ML estimates for real and hypothetical materials (not first-principles results)

Calculations on a neutral palladium vacancy in Pd2Se3 (Pmmn) (Pd-rich limit) with ML-r²SCAN+rVV10 yield a formation energy of 1.30 eV. Calculations on a neutral palladium vacancy in Mn5Pd6Ge (P-3m1) (Pd-rich limit) with ML-r2SCAN yield a formation energy of 1.58 eV. Calculations on a neutral silicon vacancy in Y2Si2S7 (P21/c) (Si-rich limit) with ML-r2SCAN yield a formation energy of 3.90 eV. Calculations on a neutral N vacancy in Hf4NiN2 (Cmcm) (N-rich) with ML-r2SCAN yield a formation energy of 4.30 eV. With ML-r²SCAN+U, we obtain for a neutral oxygen vacancy in ThCo4BiO11 (R-3) (O-rich limit) a formation energy of 1.72 eV. Calculations on a neutral nickel vacancy in Hf3GaNi (Cmcm) (Ni-rich limit) with ML-r2SCAN yield a formation energy of 1.96 eV. With ML-r2SCAN, we obtain for a neutral Rh vacancy in Rh5Zn22 (Fdd2) (Rh-rich) a formation energy of 1.57 eV. Calculations on a neutral nitrogen vacancy in V13GeO7N9 (Pm) (N-rich limit) with ML-r2SCAN yield a formation energy of 1.84 eV.